In place of calculations or measurements, all entries below give a machine-learned model's estimate of what the named method would yield. Some random noise has been added.

The value we adopt for the surrogate HSE06 pair binding energy (neutral charge states, negative if unbound) of the nearest-neighbour pair of Ru at a site normally held by Hf and the Ru_i defect in polar orthorhombic HfO2 is 5.56 eV.
Modelling Ag at an interstitial site with Na on the Ga sublattice as its nearest neighbour in InGaZnO4 with surrogate HSE06, one finds that the pair stabilization energy (energy saved by combining two neutral defects into a neutral complex) is 3.3 eV.
Result for Ba on the Zr sublattice directly beside a single Au interstitial in monoclinic ZrO2, surrogate HSE06 level, defect-pair binding energy (all species neutral, positive for attraction): 1.8 eV.
The defect-defect binding energy obtained with surrogate HSE06 for the nearest-neighbour configuration of substitutional La on the Zn site and an extra C atom between lattice sites in ZnO (P63mc) (remark: all defects neutral) is 0.9 eV.
We consider the nearest-neighbour pair of an extra Zr atom between lattice sites and the H-on-Te substitution in ZnTe, for which the surrogate HSE06 pair binding energy (energy of the isolated neutral defects minus that of the neutral pair) is 2.0 eV.
System: the nearest-neighbour pair of a single Ta interstitial and Pd on the Si sublattice in 3C-SiC; functional: surrogate HSE06; neutral complex binding energy: 3.92 eV.
